Machine-learning estimates, not calculations

compound; theory; remark; result
film of cubic Fe3O4(100) on cubic ZnSe(100); ML-r2SCAN+rVV10; this method failed a lab check: work of separation; interface separation energy 1.1 J/m2
film of rutile IrO2(100) on orthorhombic Mo2C(111); ML-r2SCAN+rVV10; -; interface separation energy 4.24 J/m2
film of hexagonal Mg(0001) on hexagonal ZrNi3(0001); ML-r2SCAN+rVV10; -; interface separation energy 2.68 J/m2
film of orthorhombic TiGe2(010) on trigonal TiTe2(0001); ML-r2SCAN+rVV10; -; interface separation energy 0.55 J/m2
film of hexagonal TiB2(10-12) on cubic CsPbBr3(100); ML-r2SCAN+rVV10; this method failed a lab check: work of separation; interface separation energy 1.78 J/m2
film of hexagonal YB2(11-20) on cubic Cu3TaS4(110); ML-r2SCAN+rVV10; this method failed a lab check: work of separation; interface separation energy 1.97 J/m2
film of hexagonal TiSe(10-10) on hexagonal Cr2AlC(0001); ML-r2SCAN+rVV10; -; interface separation energy 3.1 J/m2
film of hexagonal Zn(0001) on orthorhombic Nb2B3(111); ML-r2SCAN+rVV10; -; interface separation energy 2.38 J/m2
film of cubic HoTe(100) on cubic NbRuSb(110); ML-r2SCAN+rVV10; this method failed a lab check: work of separation; interface separation energy 1.79 J/m2
F-43m CdS(110) on Pca21 HfO2(110); ML-r2SCAN+rVV10; -; interface separation energy 0.98 J/m2
film of rock-salt InTe(100) on wurtz-stannite AgCd2GaS4(100); ML-r2SCAN+rVV10; this method failed a lab check: work of separation; interface separation energy 0.52 J/m2
film of monoclinic CuAl(11-2) on orthorhombic BaAu2P4(001); ML-r2SCAN+rVV10; this method failed a lab check: work of separation; interface separation energy 2.01 J/m2
Sr-terminated SrMoO3(001)/Al(001) interface; ML-r2SCAN+rVV10; this method has passed no lab check, and failed one on pairs that react; work of interfacial separation per unit area 0.94 J/m2
film of enargite-type Cu3PSe4(110) on rhombohedral MgCN2(01-12); ML-r2SCAN+rVV10; -; interface separation energy 0.28 J/m2
film of anti-ThCr2Si2-type La2BiO2(103) on rhombohedral RbTbS2(10-14); ML-r2SCAN+rVV10; this method failed a lab check: work of separation; interface separation energy 1.1 J/m2
film of fcc Rh(111) on B2 HoMg(100); ML-r2SCAN+rVV10; -; interface separation energy 4.31 J/m2
Pm-3m YAg(100) on Cmcm La3TaO7(001); ML-r2SCAN+rVV10; this method failed a lab check: work of separation; interface separation energy 2.08 J/m2
film of skutterudite CoSb3(110) on zinc-blende ZnTe(110); ML-r2SCAN+rVV10; -; interface separation energy 0.87 J/m2
Sr-terminated SrHfO3(101)/Ca(001) interface; ML-r2SCAN+rVV10; this method failed a lab check: a work of adhesion's change between two substrates; work of interfacial separation per unit area 0.66 J/m2
film of tetragonal BaNb4O6(001) on ε-Cu15Si4(100); ML-r2SCAN+rVV10; -; interface separation energy 1.37 J/m2
film of rhombohedral Ni3Se2(10-11) on tetragonal TiAl3(001); ML-r2SCAN+rVV10; -; interface separation energy 2.57 J/m2
film of α2-Ti3Al(0001) on rhombohedral NaBiO3(0001); ML-r2SCAN+rVV10; this method failed a lab check: work of separation; interface separation energy 7.35 J/m2
film of cubic LaS(100) on spinel ZnRh2O4(100); ML-r2SCAN+rVV10; this method failed a lab check: work of separation; interface separation energy 4.26 J/m2
P4mm BaTiO3(100) on Fdd2 Au2O3(110); ML-r2SCAN+rVV10; -; interface separation energy 2.12 J/m2
film of cubic ScPd3(100) on chalcopyrite-type CuPN2(101); ML-r2SCAN+rVV10; this method failed a lab check: work of separation; interface separation energy 3.24 J/m2
film of hexagonal Tc(0001) on orthorhombic SrCaSi(001); ML-r2SCAN+rVV10; this method failed a lab check: work of separation; interface separation energy 2.32 J/m2
I4/mcm Hf2Si(001) on R32 Ni3Se2(10-11); ML-r2SCAN+rVV10; -; interface separation energy 3.45 J/m2
I4/mmm Hf3Te2(001) on Pnma CuSbS2(001); ML-r2SCAN+rVV10; this method failed a lab check: work of separation; interface separation energy 0.37 J/m2
film of orthorhombic TlI(001) on tetragonal InGaSb2(100) [zincblende (110)]; ML-r2SCAN+rVV10; -; interface separation energy 0.52 J/m2
film of cubic Cu3Au(110) on tetragonal Hf3Te2(001); ML-r2SCAN+rVV10; -; interface separation energy 0.99 J/m2
film of rhombohedral PdCoO2(0001) on tetragonal BiOBr(001); ML-r2SCAN+rVV10; this method failed a lab check: work of separation; interface separation energy 1.22 J/m2
film of cubic LaSb(100) on orthorhombic YSi(111); ML-r2SCAN+rVV10; -; interface separation energy 1.33 J/m2